Machine-learning estimates, not calculations

monoclinic HfO₂ [P2₁/c, No. 14], W–Cu complex (W_Hf–Cuᵢ) by ML-predicted HSE06 -> E_bind (energy cost of separating the pair) for Fermi level at the host's own trapped hole's level -1.19 eV
4H-SiC [P6₃mc, No. 186], Mo–vacancy complex (MoC–VSi) by surrogate HSE06 -> E_bind (energy cost of separating the pair) for Mo_C⁺² + v_Si⁻¹ -> (Mo_C-v_Si)⁺¹ 5.11 eV